Surrogate-model predictions

ML-predicted r2SCAN predicts that the Mo_C–V_C complex carrying total charge +2 in SiC (4H) has a hopping barrier for long-range diffusion of 5.27 eV.
ML-estimated HSE06 predicts that a nearest-neighbor pair of a vacant Zr site and a V_O vacancy in baddeleyite (ZrO2) (remark: shallow levels aren't counted) has a transition level below conduction band (+1/0) of 3.62 eV.
estimated HSE06 gives substitutional In on the Sr site paired with substitutional P on the Sr site at nearest-neighbour distance in tetragonal SrTiO3 a pair binding energy at total charge -1 of 0.29 eV.
surrogate HSE06 gives a manganese interstitial beside a silver atom occupying a silicon site in diamond cubic Si [Fd-3m] a binding energy when E_F lies at the valence band's top of 0.92 eV.
ML-estimated HSE06 predicts that substitutional fluorine on the oxygen sublattice next to indium on the hafnium site in HfZrO4 [Pc] (an ordered alloy) has a binding energy of the 0 complex of 0.44 eV.
ML-estimated r2SCAN predicts that platinum migration by the interstitial mechanism in BAs [F-43m] (zinc-blende, charge 0) has a hopping barrier for long-range diffusion of 1.21 eV.
ML-estimated HSE06 predicts that La at a W site next to a Fe interstitial in 2H-WSe2 (remark: shallow levels aren't counted) has a +1/0 charge-state transition energy above the VBM of 0.42 eV.
ML-HSE06 predicts that an extra, interstitial Li atom beside a F interstitial in monoclinic HfO2 has a binding energy evaluated at the conduction band's bottom of 0.16 eV.